Estimated by a model fitted to DFT

[ML-r2SCAN+rVV10] Co(0001)/Ca-terminated CaZrO3(010) (remark: this method failed a lab check: a work of adhesion's change between two substrates): ideal work of separation (W_sep) = 1.16 J m-2
[ML-r2SCAN+rVV10] P-3m1 MgBr2(0001) on R-3m TlErS2(0001): separation work = 0.16 J m-2
[ML-r2SCAN+rVV10] hexagonal Ti3Se4(10-10)/monoclinic CuAl(11-2) stack: separation work = 1.46 J m-2
[ML-r2SCAN+rVV10] tetragonal MnPd(001)/bcc Mo(100) stack: separation work = 4.43 J m-2
[ML-r2SCAN+rVV10] Ni(111) on Nb2O5(110) (B-type pentoxide structure) (remark: this method failed a lab check: a work of adhesion's change between two substrates): ideal work of separation (W_sep) = 1.3 J m-2
[ML-r2SCAN+rVV10] orthorhombic OsP2(010)/trigonal SnS2(0001) stack: separation work = 0.12 J m-2
[ML-r2SCAN+rVV10] cubic HfC(100)/rutile RuO2(100) stack: separation work = 2.12 J m-2
[ML-r2SCAN+rVV10] TaN(10-10) (P-6m2)/trigonal Ag2F(01-11) stack: separation work = 1.24 J m-2
[ML-r2SCAN+rVV10] α-MoB(001)/rhombohedral Ni3Se2(10-11) stack: separation work = 1.79 J m-2
[ML-r2SCAN+rVV10] tetragonal PaAs2(001)/cubic PbTiO3(100) stack (remark: this method failed a lab check: work of separation): separation work = 1.28 J m-2
[ML-r2SCAN+rVV10] cubic LaRu2(110)/orthorhombic YGe3(010) stack: separation work = 3.56 J m-2
[ML-r2SCAN+rVV10] C40 TaGe2(0001)/rhombohedral GeSb2Te4(0001) stack (remark: this method failed a lab check: work of separation): separation work = 1.05 J m-2
[ML-r2SCAN+rVV10] tetragonal Ti5Te4(110)/cubic Nb3Ge(100) stack: separation work = 1.79 J m-2
[ML-r2SCAN+rVV10] Fm-3m Al(110) on P42/mnm TaO2(100): separation work = 1.52 J m-2
[ML-r2SCAN+rVV10] hexagonal WN(10-10)/trigonal NiTe2(0001) stack: separation work = 0.49 J m-2
[ML-r2SCAN+rVV10] P63/mmc Mg(0001) on I41/a SrWO4(101) (remark: this method failed a lab check: work of separation): separation work = 0.47 J m-2
[ML-r2SCAN+rVV10] Fm-3m Pt(110) on Pnnm CaBr2(110) (remark: this method failed a lab check: work of separation): separation work = 0.86 J m-2
[ML-r2SCAN+rVV10] γ′-Cu3Al(100)/MAX-phase Ti2AlN(0001) stack: separation work = 4.3 J m-2
[ML-r2SCAN+rVV10] tetragonal CuAl2(110)/rhombohedral ZnPdF6(0001) stack (remark: this method failed a lab check: work of separation): separation work = 7.18 J m-2
[ML-r2SCAN+rVV10] orthorhombic PtGe(001)/cubic AuZn(111) stack: separation work = 2.2 J m-2
[ML-r2SCAN+rVV10] rhombohedral Sr3P2O8(0001)/γ-AgI(111)B stack: separation work = 0.29 J m-2
[ML-r2SCAN+rVV10] Pu2C3-type Y2C3(100)/monoclinic V2Se9(110) stack (remark: this method failed a lab check: work of separation): separation work = 2.85 J m-2
[ML-r2SCAN+rVV10] tetragonal MoO2(100)/hexagonal Pd2Si(0001) stack: separation work = 1.37 J m-2
[ML-r2SCAN+rVV10] orthorhombic NiSi(111)/hexagonal Co(0001) stack: separation work = 4.28 J m-2